Formula  Method  Free energy of segregation to grain boundaries [eV]
Al(La) alloy at 550 K  ML-DFT-r2SCAN  -1.81
W(Ga) alloy at 650 K  ML-DFT-r2SCAN  -1.00
Ta(Sb) alloy at 500 K  ML-DFT-r2SCAN  -0.74
Pd(Br) alloy at 450 K  ML-DFT-r2SCAN  -0.82
Cu(Be) alloy at 650 K  ML-DFT-r2SCAN  -0.40
Sc in Cu at 450 K  ML-DFT-r2SCAN  -0.86
Re in Al at 450 K  ML-DFT-r2SCAN  -0.30
Ti(Ni) alloy at 600 K  ML-DFT-r2SCAN  -0.63
Pd(Ca) alloy at 500 K  ML-DFT-r2SCAN  -0.60
W(Li) alloy at 600 K  ML-DFT-r2SCAN  -0.83
Cu(Tc) alloy at 650 K  ML-DFT-r2SCAN  -0.30
Zr in Ni at 600 K  ML-DFT-r2SCAN  -1.14